{"compound": "junction between Pb0.5Ba0.5SnO3 and Sr0.5Ba0.5HfO3 on PbTiO3(001)", "method": "an ML model of a dielectric-dependent hybrid+SOC", "remark": "this method failed a lab check", "VBO (Ba0.5Pb0.5SnO3 − Ba0.5Sr0.5HfO3) [eV]": 0.47}
{"compound": "LaAl0.75Sc0.25O3/LaSc0.25Y0.75O3 on Ba0.5Pb0.5SnO3(001)", "method": "an ML model of a dielectric-dependent hybrid+SOC", "remark": "this method failed a lab check", "VBO (LaAl0.75Sc0.25O3 − LaSc0.25Y0.75O3) [eV]": 0.15}
{"compound": "junction between β-Ga1.75In0.25O3 and β-Al0.25In0.5Ga1.25O3 on β-Al0.25In0.25Ga1.5O3(−201)", "method": "an ML model of a dielectric-dependent hybrid+SOC", "remark": "this method failed a lab check", "VBO (β-In0.25Ga1.75O3 − β-Al0.25In0.5Ga1.25O3) [eV]": -0.23}
{"compound": "junction between SrSnO3 and KSb0.75Ta0.25O3 on BaSnO3(001)", "method": "an ML model of a dielectric-dependent hybrid+SOC", "remark": "this method failed a lab check", "VBO (SrSnO3 − KTa0.25Sb0.75O3) [eV]": -0.30}
{"compound": "junction between Sr0.5Ba0.5HfO3 and Pb0.5Ba0.5SnO3 on Ba0.5Pb0.5TiO3(001)", "method": "an ML model of a dielectric-dependent hybrid+SOC", "remark": "this method failed a lab check", "VBO (Ba0.5Sr0.5HfO3 − Ba0.5Pb0.5SnO3) [eV]": -0.40}
{"compound": "BiGaO3/Sr0.5Pb0.5Sn0.75Ti0.25O3 on SrHf0.5Sn0.5O3(001)", "method": "an ML model of a dielectric-dependent hybrid+SOC", "remark": "this method failed a lab check", "VBO (BiGaO3 − Sr0.5Pb0.5Sn0.75Ti0.25O3) [eV]": 0.22}
{"compound": "junction between PbHf0.25Zr0.75O3 and LaSc0.5Ga0.5O3 on LaScO3(001)", "method": "an ML model of a dielectric-dependent hybrid+SOC", "remark": "this method failed a lab check", "VBO (PbZr0.75Hf0.25O3 − LaGa0.5Sc0.5O3) [eV]": 0.82}
{"compound": "junction between β-Ga1.75In0.25O3 and β-Al1.25In0.25Ga0.5O3 on β-Ga2O3(−201)", "method": "an ML model of a dielectric-dependent hybrid+SOC", "remark": "this method failed a lab check", "VBO (β-In0.25Ga1.75O3 − β-Al1.25In0.25Ga0.5O3) [eV]": 0.28}
{"compound": "junction between LaScO3 and LaSc0.5Ga0.5O3 on KTa0.75Nb0.25O3(001)", "method": "an ML model of a dielectric-dependent hybrid+SOC", "remark": "this method failed a lab check", "VBO (LaScO3 − LaGa0.5Sc0.5O3) [eV]": -0.01}
{"compound": "junction between BaTiO3 and Ca0.5Ba0.5SnO3 on PbSnO3(001)", "method": "an ML model of a dielectric-dependent hybrid+SOC", "remark": "this method failed a lab check", "VBO (BaTiO3 − Ba0.5Ca0.5SnO3) [eV]": 0.99}
{"compound": "junction between PbGe0.75Ti0.25O3 and BaTiO3 on KNbO3(001)", "method": "an ML model of a dielectric-dependent hybrid+SOC", "remark": "this method failed a lab check", "VBO (PbTi0.25Ge0.75O3 − BaTiO3) [eV]": 0.65}
{"compound": "BaSn0.5Ge0.5O3/BaSnO3 on LaGa0.25Sc0.75O3(001)", "method": "an ML model of a dielectric-dependent hybrid+SOC", "remark": "this method failed a lab check", "VBO (BaSn0.5Ge0.5O3 − BaSnO3) [eV]": 0.46}
{"compound": "junction between Sr0.5Pb0.5Hf0.75Sn0.25O3 and LaScO3 on KTaO3(001)", "method": "an ML model of a dielectric-dependent hybrid+SOC", "remark": "this method failed a lab check", "VBO (Sr0.5Pb0.5Hf0.75Sn0.25O3 − LaScO3) [eV]": 0.61}
{"compound": "junction between Y0.5La0.5InO3 and LaSc0.5Al0.5O3 on BaSnO3(001)", "method": "an ML model of a dielectric-dependent hybrid+SOC", "remark": "this method failed a lab check", "VBO (La0.5Y0.5InO3 − LaAl0.5Sc0.5O3) [eV]": 0.02}
{"compound": "BiGaO3/Sr0.5Ca0.5TiO3 on KTaO3(001)", "method": "an ML model of a dielectric-dependent hybrid+SOC", "remark": "this method failed a lab check", "VBO (BiGaO3 − Sr0.5Ca0.5TiO3) [eV]": 0.70}
{"compound": "YInO3/CaSnO3 on BaTiO3(001)", "method": "an ML model of a dielectric-dependent hybrid+SOC", "remark": "this method failed a lab check", "VBO (YInO3 − CaSnO3) [eV]": 0.94}